Rough figures, taken from calculations and perturbed at random

At the approximate hybrid DFT (HSE06) level, a pair made of Ga on the Si site and vanadium on the Si site in 4H-SiC shows a binding energy (energy released on pairing) for Ga_{Si}′ + vanadium_{Si}• → (Ga_{Si}–vanadium_{Si})× of 0.56 eV. According to approximate HSE06, substitutional Ca on the Al sublattice next to a Zr_Al substitution in α-Al2O3 has a position of the +2/+1 level above the VBM of 0.52 eV. At the approximate HSE06 level, substitutional Sc on the Hf sublattice next to Si at a Hf site in HfO2 (space group Pca21) shows a 0/-1 thermodynamic level below the CBM of 5.04 eV. According to approximate HSE06, a Mn_Ga substitution paired with scandium in place of one gallium atom in wurtzite GaN has a CBM-referenced depth of ε(+2/+1) of 2.51 eV.